These calculated values have been blurred a little, so none is exact

When lanthanum in place of one hafnium atom next to a hydrogen interstitial in monoclinic HfO2 is calculated with approximate HSE06, the binding energy at E_F = mid-gap is 0.5 eV.
We ran approximate HSE06 on a vacancy of Si next to a vacancy of Si in 4H-SiC (P63mc) (remark: v_Si–v_Si(-1) can rearrange into a lower defect; v_Si–v_Si(-2) can rearrange into a lower defect; the host may rearrange around v_Si–v_Si(-1)) and found that its transition level above valence band (-1/-2) is 2.14 eV.